These calculated values have been blurred a little, so none is exact.

According to approximate r2SCAN (Ansatz), the per-defect segregation energy for Co Σ7(123) GB + P_i (site 1) equals about -1.22 eV.
Density functional theory with approximate r2SCAN puts the free energy of solute segregation to grain boundaries for Br in Al at 550 K at about -1.58 eV.
The table lists the approximate HSE06 (0/2-) defect level below the bottom of the conduction band for La on Hf's site next to Y on Hf's site in HfZrO4 (Pc, an ordered alloy) as 5.05 eV.
Note on a Ru (11-22) grain boundary with co-segregated C (interstitial position 1) and O (interstitial position 3): per-defect segregation energy with approximate r2SCAN (Ansatz, on a learned potential's structure, coarse mesh) is about -0.8 eV.
With exchange and correlation described by approximate HSE06 (VASP, unrelaxed), the electron SBH shift for the S dopant occupying void site 3, surrounded by 3 Ti, 1 Ge and 3 Si atoms, in the film of amorphous-Ti0.50(Si,Ge)0.50-on-Si0.5Ge0.5 contact sample 10 is about 0.11 eV.
